Al0.875Ga0.125As0.5P0.5/Cd0.6875Mg0.3125S0.875Se0.125 on GaAs(001) by ML-HSE06 with spin–orbit coupling (remark: this method failed a lab check) → CBM of Cd₀.₆₈₇₅Mg₀.₃₁₂₅S₀.₈₇₅Se₀.₁₂₅ relative to Al₀.₈₇₅Ga₀.₁₂₅As₀.₅P₀.₅ -0.43 eV
Ga₀.₈₇₅In₀.₁₂₅As/Ga₀.₇₅Al₀.₂₅As heterojunction, (001) orientation, at the in-plane lattice constant of GaP by ML-HSE06 with spin–orbit coupling (remark: this method failed a lab check) → CBM of Al₀.₂₅Ga₀.₇₅As relative to In₀.₁₂₅Ga₀.₈₇₅As 0.16 eV